1. Cu2AlSi in Fm-3m: ML-r²SCAN elastic stiffness C12 138 GPa
2. Y4Cu3Au in Pmm2: ML-r²SCAN elastic stiffness C12 70 GPa
3. ScCo2B2 in C2/c: ML-r²SCAN elastic stiffness C12 144 GPa
4. MoBa2 in Fd-3m: ML-r²SCAN elastic stiffness C12 17 GPa
5. NaBiGe2S6 in C2/c: ML-r²SCAN elastic stiffness C12 20 GPa
6. InTi2Te4 in P21/c: ML-r2SCAN+rVV10 elastic stiffness C12 17 GPa
7. Fe6BeGa in P4/mmm: ML-r²SCAN elastic stiffness C12 145 GPa
8. Cs2AgYI6 in Fm-3m: ML-r2SCAN+rVV10 elastic stiffness C12 13 GPa
9. Zn5RhAu11 in Pc: ML-r²SCAN elastic stiffness C12 128 GPa
10. Hf3GaN2 in Immm: ML-r²SCAN elastic stiffness C12 98 GPa
11. Sr9In2Ga in P4/mmm: ML-r²SCAN elastic stiffness C12 11 GPa
12. YIr in Pm-3m: ML-r²SCAN elastic stiffness C12 115 GPa
13. Hf4NiGe in I422: ML-r²SCAN elastic stiffness C12 108 GPa
14. Sc3SiSb8Ru8C2 in I-4m2: ML-r²SCAN elastic stiffness C12 100 GPa
15. CsGa(SO4)2 in C2/m: ML-r²SCAN elastic stiffness C12 24 GPa
16. Ba10Zr4SnS19 in P-4: ML-r2SCAN+rVV10 elastic stiffness C12 30 GPa